Estimated by a model fitted to DFT

* zinc-blende GaSb, Zn substituting for Ga beside a C_Sb substitution: estimated HSE06 binding energy at E_F = mid-gap -0.21 eV
* monoclinic ZrO2 (P21/c), nearest-neighbor pair of a vacancy on the Zr site and B in place of one Zr atom: ML-estimated HSE06 (remark: shallow levels aren't counted) transition level above valence band (0/-1) 1.25 eV
* diamond cubic Si (Fd-3m), interstitial F next to interstitial Si: surrogate HSE06 binding energy (positive if they attract) (between neutral defects) 2.1 eV
* CuAu-I ordered InGaAs2 (P-4m2), nearest-neighbor pair of a missing In atom and the As vacancy, an ordered alloy: ML-HSE06 complex binding energy for total charge 0 1.48 eV
* 4H-SiC (P63mc), B_C-Br_Si pair: ML-HSE06 (remark: shallow levels aren't counted) transition level above valence band (+2/+1) 1.4 eV
* θ-Al2O3, nearest-neighbor pair of Mn replacing an Al atom and substitutional Ge on the Al sublattice: estimated HSE06 defect-pair binding energy for Ge_Al(-1) + Mn_Al(-1) → Ge_Al–Mn_Al(-2) -0.36 eV
* diamond (C), nearest-neighbour configuration of a single N interstitial and one Ga atom in place of a host C atom: surrogate HSE06 (remark: shallow levels aren't counted) position of the +1/0 level above the VBM 0.61 eV
* BN (F-43m), Ga atom occupying a B site beside a Be_B substitution: estimated HSE06 (remark: shallow levels aren't counted) transition level above valence band (0/-1) 0.43 eV